Within ML-r²SCAN with hybrid band edges, amorphous In0.5Zr0.5O1.27N0.32 on GaN (remark: a learned potential made the glass; this method failed a lab check) is found to have a CBO (In₀.₅Zr₀.₅O₁.₂₇N₀.₃₂ relative to GaN) of -0.45 eV.

amorphous La0.6Hf0.4O1.7 on 4H-SiC was studied in ML-r²SCAN with hybrid band edges (remark: a learned potential made the glass; this method failed a lab check), where its CBO (La₀.₆Hf₀.₄O₁.₇ relative to 4H-SiC) equals 0.45 eV.

a-AlO₁.₀₉N₀.₂₇ on 1L MoS₂ was studied in ML-r²SCAN with hybrid band edges (remark: a learned potential made the glass; this method failed a lab check), where its CBO (Al₁O₁.₀₉N₀.₂₇ relative to MoS₂) equals 2.02 eV.

Within ML-r²SCAN with hybrid band edges, a-Be₀.₉Hf₀.₁O₁.₁ on GaN (remark: a learned potential made the glass; this method failed a lab check) is found to have a CBO (Be₀.₉Hf₀.₁O₁.₁ relative to GaN) of 2.84 eV.

a-Si₀.₅Y₀.₅O₁.₅As₀.₁₇ on GaN was studied in ML-r²SCAN with hybrid band edges (remark: a learned potential made the glass; this method failed a lab check), where its CBO (Si₀.₅Y₀.₅O₁.₅As₀.₁₇ relative to GaN) equals 2.42 eV.

a-B₀.₇Gd₀.₃O₀.₉₁N₀.₃₉ on GaN was studied in ML-r²SCAN with hybrid band edges (remark: a learned potential made the glass; this method failed a lab check), where its CBO (B₀.₇Gd₀.₃O₀.₉₁N₀.₃₉ relative to GaN) equals 2.91 eV.

Within ML-r²SCAN with hybrid band edges, a-Ti₀.₆Zr₀.₄O₂ on GaN (remark: a learned potential made the glass; this method failed a lab check) is found to have a CBO (Ti₀.₆Zr₀.₄O₂ relative to GaN) of 0.77 eV.

a-Dy₀.₇Zr₀.₃O₁.₄₁N₀.₁₆ on GaN was studied in ML-r²SCAN with hybrid band edges (remark: a learned potential made the glass; this method failed a lab check; 4f levels left out), where its CBO (Dy₀.₇Zr₀.₃O₁.₄₁N₀.₁₆ relative to GaN) equals 1.37 eV.